Estimates for ideal, clean interfaces

* TiGe₂(111) on top of TiAl(101): surrogate r2SCAN+rVV10 work of separation W_sep 2.7 J m⁻²
* LiZn(100) on top of CrSi₂(101̄0): surrogate r2SCAN+rVV10 (remark: this method failed a lab check: work of separation) work of separation W_sep 2.7 J m⁻²
* HfB₂(0001) on top of Ta₅B₆(010): surrogate r2SCAN+rVV10 work of separation W_sep 6.25 J m⁻²
* Zr₃Te(101) on top of RuSb₂(010): surrogate r2SCAN+rVV10 (remark: this method failed a lab check: work of separation) work of separation W_sep 2.48 J m⁻²